| Crystal | Space group | Case | Theory | Remark | Result |
|---|---|---|---|---|---|
| Na2O2·8H2O | C2/c, #15 | neutral missing Na atom (v_Na), Na-rich | ML-r2SCAN | - | E_f 4.6 eV |
| Zr2W3B3 | P-3m1 | - | ML-r2SCAN | - | intraband plasma frequency 3.5 eV |
| β-Al0.75In0.5Ga0.75O3/β-Al1.5In0.25Ga0.25O3 heterojunction on a (010) β-Ga2O3 substrate | - | - | an ML model of a dielectric-dependent hybrid + SOC | this method failed a lab check | CBM of β-Al1.5In0.25Ga0.25O3 relative to β-Al0.75In0.5Ga0.75O3 1.0 eV |
| In6RuSe5 | C2/m, #12 | (010) facet | ML-r2SCAN | - | work function 4.3 eV |
| Sc5Ge2O12 | C2/m, #12 | germanium–scandium anti-site defect pair, charge: 0 | ML-r2SCAN | - | energy cost of swapping two nearby atoms 1.3 eV |
| CuPd(110) on top of BeO(10−10) | - | - | ML-r²SCAN+rVV10 with HSE06 band edges | - | n-type Schottky barrier 5.6 eV |
| YPd2Ge2 | P4/nmm, #129 | - | ML-r²SCAN, quasi-harmonic to first order | - | average linear CTE at room temperature (r2SCAN) 13 ×10⁻⁶ K⁻¹ |
| MoO2(001) [P42/mnm]/Ba2ZnBi2(011) [Ibam] interface | - | - | ML-r²SCAN+rVV10 | this method failed a lab check | work per unit area to separate the interface into two free surfaces 1.3 J/m² |
| Y9Sc12As5O8 | Pm | - | ML-r2SCAN | - | average linear thermal expansion coefficient at room temperature 10 ×10⁻⁶ K⁻¹ |
| PdTe2/1L-HfS2 contact | - | - | ML-r²SCAN+rVV10 | - | ideal work of separation (unrelaxed) 0.2 J/m² |
| Ca2InO3F | P4/nmm, #129 | - | ML-r2SCAN | - | ΔEf -2.9 eV per atom |
| Pt8Sr3 | R-3m, #166 | - | ML-r2SCAN | - | G 57 GPa |
| Sr–Al–As–S glass (46 at.% Sr, 28 at.% Al, 7 at.% As and 19 at.% S) | - | - | ML-r²SCAN+rVV10 | a learned potential made the glass | energy of formation -1.0 eV per atom |
| Ba3Y3MgAlS13 | P-1, #2 | - | ML-r2SCAN | - | G 24 GPa |
| monolayer GaS on Cu3Au(111) | - | - | ML-r²SCAN+rVV10 with HSE06 band edges | this method failed a lab check | n-type Schottky barrier 0.6 eV |
| ZnScO(BO3) | Pm, #6 | temperature: 300 | ML-r2SCAN | - | isotopically pure average lattice thermal conductivity at room temperature (r2SCAN, BTE) 5 W m-1 K-1 |
| SrCuAu4In2 | P4mm, #99 | - | ML-r2SCAN | - | G 16 GPa |
| Al3Sc(111) on Sn-ended SrSnO3(010) (orthorhombic perovskite structure) | - | - | ML-r²SCAN+rVV10 | this method failed a lab check | reversible work per unit area to separate the interface into two free surfaces 2.4 J/m² |
| Al(100)/1L-GaS contact | - | - | ML-r²SCAN+rVV10 | - | ideal work of separation (unrelaxed) 0.3 J/m² |
| amorphous Si7Ti7Se86 | - | - | ML-r²SCAN+rVV10 | a learned potential made the glass | energy of formation -0.2 eV per atom |
| Cr | Im-3m, #229 | isolated Co solute atom | ML-r2SCAN | - | enthalpy of solution from the pure element 0.6 eV |
| IrCuY2O4 | P-6m2, #187 | missing Cu atom (v_Cu) | ML-r²SCAN with HSE06 band edges | further charges may be stable | acceptor level (0/-1) above Ev 0.3 eV |
| Y2Pt3AlSi4 | P-4m2 | - | ML-r2SCAN | - | G 54 GPa |
| Re(0001)/1L-GeSe contact | - | - | ML-r²SCAN+rVV10 | - | ideal work of separation (unrelaxed) 2.7 J/m² |
| Yb2Hf3Al15Ni12 | P3, #143 | - | ML-r2SCAN | - | intrinsic resistivity at 300 K 34 μΩ-cm |
| RbSmS2(10-14) [R-3m] on Sr2PdO3(001) [Immm] | - | - | ML-r²SCAN+rVV10 with HSE06 band edges | 4f levels left out | VBM of RbSmS2 relative to Sr2PdO3 0.0 eV |
| Mg2Al2CoCuHg2Te8 | I-4, #82 | - | ML-r2SCAN | - | predicted bandgap energy 0.7 eV |
| TaAgB2 | I41/amd, #141 | - | ML-r2SCAN | - | G 101 GPa |
| β-Al0.75In0.5Ga0.75O3/β-Al1.25In0.25Ga0.5O3 heterojunction on a (001) β-AlIn0.5Ga0.5O3 substrate | - | - | an ML model of a dielectric-dependent hybrid + SOC | this method failed a lab check | CBM of β-Al1.25In0.25Ga0.5O3 relative to β-Al0.75In0.5Ga0.75O3 0.5 eV |
| Ca2Bi3Sn3 | Pmmm, #47 | - | ML-r2SCAN | - | G 13 GPa |
| MgTi3V2Si2O16 | C2/m, #12 | Mg_i diffusion, ion charge: 2, path: the easiest | ML-HSE06 on a learned potential's paths | - | diffusion energy barrier 1.1 eV |
| Sb3PTe6 | R3m, #160 | - | ML-r²SCAN+rVV10 | - | ΔEf 0.0 eV per atom |